Estimates for ideal, clean interfaces

Q: What does surrogate r2SCAN+rVV10 give for Fm-3m Cu(111) on P4/mmm NbRu(111)?
A: The work of separation is 3.81 J/m^2.

Task: estimate the surrogate r2SCAN+rVV10 result for Pnma NiSi(001) on Im-3m Li(110).
Answer: work of separation 2.48 J/m^2

Task: estimate the surrogate r2SCAN+rVV10 result for R-3c Ga2O3(10-11) on I4/mcm TlInSe2(211).
Answer: work of separation 0.87 J/m^2

Q: What does surrogate r2SCAN+rVV10 give for Fd-3m Fe3O4(111) on P-62m TaN(10-10)?
A: The work of separation is 4.32 J/m^2.

Q: What does surrogate r2SCAN+rVV10 give for the TiSi2 (111) [Fddd]/TmTl (100) interface?
A: The work of separation is 2.92 J/m^2.

Task: estimate the surrogate r2SCAN+rVV10 result for P63/mmc Ru(0001) on P4/mbm RbAlF4(100) (remark: this method failed a lab check: work of separation).
Answer: work of separation 0.46 J/m^2

Task: estimate the surrogate r2SCAN+rVV10 result for Cu (111)/Sr-terminated SrVO3 (001) (remark: this method has passed no lab check, and failed one on pairs that react).
Answer: work of separation 1.04 J/m^2

Task: estimate the surrogate r2SCAN+rVV10 result for the MoGe2 (001)/Os (0001) interface.
Answer: work of separation 4.22 J/m^2